Within an ML model of the study of a defect (r²SCAN+rVV10, against HSE06's band edges), La on Sc's site in Sc2AlH2S3Br [P-1] (remark: further charges may be stable) is found to have a defect formation enthalpy at mid-gap EF under the growth conditions most favourable to the defect of 0.91 eV.
amorphous Sb66Na17Ge17 oxide was studied in ML-r²SCAN+rVV10 (remark: a learned potential made the glass), where its formation energy equals -1.59 eV per atom.
Within ML-DFT (r2SCAN), the (0 1 1) surface plane of W3FeB3 [Cmcm] is found to have an electron work function of 4.61 eV.
Within ML-r²SCAN+rVV10 with HSE06 band edges, a film of tetragonal NbAs(103) on orthorhombic LaYO3(110) (remark: this method failed a lab check) is found to have an electron barrier height of 3.17 eV.
YCuMg14O16 [P4/mmm] was studied in ML-DFT (r2SCAN), where its mh equals 3.7 mₑ.
Within ML-r²SCAN+rVV10, Y(PH3)2Te [P31m] is found to have a formation enthalpy of -0.41 eV per atom.
Within ML-DFT (PBEsol), the (110) surface of Ti20Al3Ga10Co10Ge15Ir2 [P4mm] is found to have a surface energy σ of 1.84 J/m2.
TiN(001) in contact with Sr2TiO4(001) was studied in ML-r²SCAN+rVV10 with HSE06 band edges, where its electron barrier height equals -0.11 eV.
Within ML-DFT (r2SCAN), InAl2N3 [C2/c] is found to have a shear modulus G of 105 GPa.
Within ML-DFT (r2SCAN), the (11-22) surface plane of ScBe3P3 [P6_3/mmc] is found to have a r2SCAN-calculated adsorption energy E_ads for H2O of -1.01 eV.
O-site F (FO) in Zn2WO4 [C2/c] was studied in ML-r²SCAN with HSE06 band edges (remark: further charges may be stable), where its (+1/0) thermodynamic transition level above the valence band edge equals 0.83 eV.
Pt in dilute solid solution in face-centered cubic Pd was studied in ML-DFT (r2SCAN), where its heat of solution with respect to the pure elemental solute equals -0.10 eV.
Within ML-DFT (r2SCAN), V2C/InAlP2(001) is found to have an interfacial energy of 1.00 J/m2.
the PdBi2–monolayer WS2 interface was studied in ML-r²SCAN+rVV10, where its unrelaxed work of adhesion equals 0.34 J/m2.
Within ML-DFT (r2SCAN), SmSeF [Pnma] is found to have a mh of 0.75 mₑ.
Within ML-DFT (r2SCAN), the (010) surface of Tl2MoO6 [Pbcn] is found to have an IP of 7.39 eV.